Rough figures, taken from calculations and perturbed at random

4H-SiC (P63mc), nearest-neighbour configuration of an extra C atom between lattice sites and S at a site normally held by C
functional: approximate HSE06
remark: S_C–C_i(-1) has rearranged away from the named sites
fixed-charge binding energy for S_C(0) + C_i(-1) → S_C–C_i(-1): 2.06 eV

In0.5Ga0.5As, with In and Ga in alternate (001) planes (the real alloy is mostly random), Be on Ga's site next to a vacancy of Ga
functional: approximate HSE06
remark: Be_Ga–v_Ga(0) can rearrange into a lower defect; the host may rearrange around Be_Ga–v_Ga(0); Be_Ga–v_Ga(-1) can rearrange into a lower defect; Be_Ga–v_Ga can rearrange into a lower defect
transition level above valence band (0/-1): -0.12 eV

monoclinic HfO2, niobium on the hafnium site next to a Sc_Hf substitution
functional: approximate HSE06
transition level above valence band (0/-1): 4.19 eV

BN (P63/mmc), H interstitial in charge state +1, hexagonal
functional: approximate r2SCAN
kinetic barrier to long-range diffusion (within the (0 0 1) plane): 1.52 eV

Si-I, nearest-neighbour configuration of interstitial C and one In atom in place of a host Si atom
functional: approximate HSE06
defect-pair binding energy for In_Si(-1) + C_i(+1) → In_Si–C_i(0): 1.75 eV

rhombohedral perovskite LaAlO3, vacancy of Al next to a vacancy of O
functional: approximate HSE06
binding energy of the complex formed via v_Al(-3) + v_O(+2) → v_Al–v_O(-1): 1.49 eV

monoclinic ZrO2, first-neighbour pair formed by a single Ca atom replacing Zr and one La atom in place of a host Zr atom
functional: approximate HSE06
remark: the host may rearrange around Ca_Zr–La_Zr(0); the host may rearrange around Ca_Zr(0)
binding energy for Ca_Zr(0) + La_Zr(0) → Ca_Zr–La_Zr(0): 0.92 eV

alpha-quartz GeO2, interstitial H adjacent to Al occupying one Ge site
functional: approximate HSE06
binding energy with pair and constituents neutral: 5.26 eV

β-Ga2O3, vacancy-mediated S_O (V_O partner) in the +2 charge state
functional: approximate r2SCAN
migration barrier (along [0 1 0]): 1.91 eV

low quartz (SiO2), C on O's site next to Zr on Si's site
functional: approximate HSE06
charge-conserving binding energy for C_O(0) + Zr_Si(0) → C_O–Zr_Si(0): -0.1 eV

α-Al2O3, C-on-O substitution next to C on the O sublattice
functional: approximate HSE06
remark: a level of C_O–C_O may be missing
stabilization energy of the pair in C_O(0) + C_O(0) → C_O–C_O(0): 3.24 eV

wurtzite AlN (P63mc), Be on Al's site next to Y on Al's site
functional: approximate HSE06
binding energy evaluated at mid-gap: 0.14 eV

cubic Sc2O3, Si at a site normally held by Sc as a nearest neighbour of substitutional Mg on the Sc site
functional: approximate HSE06
binding energy of the neutral pair: 5.07 eV

zinc-blende GaP, B in interstitial configuration with charge -1
functional: approximate r2SCAN
migration barrier (in all three dimensions): 1.05 eV

CdTe (F-43m), Sc_Cd–V_Cd pair in the -1 charge state, zinc-blende
functional: approximate r2SCAN
migration barrier (in all three dimensions): 0.96 eV

bixbyite In2O3 (Ia-3), one C atom in place of a host O atom directly beside the Hf_In substitutional defect
functional: approximate HSE06
remark: C_O–Hf_In(+7) may not be converged; C_O(+6) may not be converged
pair binding energy (C_O(+6) + Hf_In(+1) → C_O–Hf_In(+7)): -2.43 eV

wurtzite GaN, Cd occupying one Ga site as a nearest neighbour of the Mg_Ga substitutional defect
functional: approximate HSE06
neutral binding energy: 0.42 eV

CaF2 (Fm-3m), Ca vacancy paired with interstitial F
functional: approximate HSE06
remark: the host may rearrange around v_Ca–F_i(+1); the host may rearrange around v_Ca(+1); a lower state of v_Ca(+1) may be missing
binding energy of the complex formed via v_Ca(+1) + F_i(0) → v_Ca–F_i(+1): 0.38 eV

zinc-blende ZnSe, nearest-neighbour configuration of the Se monovacancy and the H interstitial
functional: approximate HSE06
ε(+1/-1) referenced to the valence band edge: 1.55 eV

rock-salt MgO, Sc on Mg's site next to a vacancy of Mg
functional: approximate HSE06
charge-neutral pair binding energy: 6.6 eV

cubic Y2O3, Ca_Y-V_Y complex
functional: approximate HSE06
remark: Ca_Y–v_Y(-4) may not be converged
binding energy of the pair in charge state -4: -1.19 eV

wurtzite ZnO (P63mc), Cu on Zn's site next to Na on Zn's site
functional: approximate HSE06
remark: a level of Na_Zn may be missing
neutral binding energy: 1.36 eV

ZnTe, F interstitial [-1], zinc-blende
functional: approximate r2SCAN
activation energy for migration (in all three dimensions): 0.85 eV

zircon-type ZrSiO4, vacancy on the Zr sublattice next to the F-on-O substitution
functional: approximate HSE06
E(-1/-3) − E_VBM: 2.01 eV

rutile TiO2, first-neighbour pair formed by the Al_Ti substitutional defect and Nb on the Ti sublattice
functional: approximate HSE06
remark: sensitive to the host's soft mode
defect-pair binding energy for Al_Ti(-1) + Nb_Ti(+1) → Al_Ti–Nb_Ti(0): 0.02 eV